Machine-learning estimates, not calculations

[surrogate HSE06] monoclinic HfO2, complex of a Fe_Hf substitution and a Cu_i interstitial (remark: shallow levels aren't counted): 0/-1 ionization level above the VBM = 3.18 eV